Estimated by a model fitted to DFT

YSb(100) (Fm-3m) deposited on Ti3SiC2(10-12) (P63/mmc) by estimated r²SCAN+rVV10 -> work of separation (WoS) 1.56 J/m^2
TiAl(101) (P4/mmm) deposited on AlGa3N4(010) (Cm) [wurtzite (11-20)] by estimated r²SCAN+rVV10 (remark: this method failed a lab check: work of separation) -> work of separation (WoS) 2.64 J/m^2
YZn(110) (Pm-3m) deposited on MoTe2(0001) (P63/mmc) by estimated r²SCAN+rVV10 (remark: this method failed a lab check: work of separation) -> work of separation (WoS) 1.04 J/m^2
Au(110) (Fm-3m) deposited on Sr2Nb2O7(010) (Cmc21) by estimated r²SCAN+rVV10 (remark: this method failed a lab check: work of separation) -> work of separation (WoS) 0.69 J/m^2
Im-3m W(100) on Fm-3m Co2FeAl(100) by estimated r²SCAN+rVV10 -> work of separation (WoS) 5.01 J/m^2
SrAg5(0001) (P6/mmm) deposited on Ti2O(10-10) (P-3m1) by estimated r²SCAN+rVV10 -> work of separation (WoS) 2.95 J/m^2
Yb(100) (Fm-3m) deposited on MgO(100) (Fm-3m) by estimated r²SCAN+rVV10 (remark: this method failed a lab check: work of separation) -> work of separation (WoS) 0.41 J/m^2
AgMg(110) on α-cristobalite-type SiO2(101) by estimated r²SCAN+rVV10 (remark: this method failed a lab check: a work of adhesion's change between two substrates) -> interfacial cleavage energy 0.28 J/m^2
Ta(110) on RuSi(110) by estimated r²SCAN+rVV10 (remark: this method has passed no lab check, and failed one on pairs that react) -> interfacial cleavage energy 4.56 J/m^2
K2HgO2(110) (I4/mmm) deposited on InSe(0001) (R3m) by estimated r²SCAN+rVV10 -> work of separation (WoS) 0.26 J/m^2
Ni3Sn4(100) (C2/m) deposited on K3OI(100) (Pm-3m) by estimated r²SCAN+rVV10 (remark: this method failed a lab check: work of separation) -> work of separation (WoS) 1.69 J/m^2
CuAu(101) (P4/mmm) deposited on SrMg2As2(0001) (P-3m1) by estimated r²SCAN+rVV10 (remark: this method failed a lab check: work of separation) -> work of separation (WoS) 1.35 J/m^2